pretty sure the ML-estimated bulk modulus of KEu3FePd9Se14 is 69 GPa
We note that Sc2ZnSiO6 has an ML-estimated volume modulus of 170 GPa.
At room temperature the ML-estimated bulk modulus of SrTl3Cl5 is approximately 22.3 GPa.
SmAgSn (P-62m), ML-estimated polycrystalline bulk modulus: 78 GPa (RT)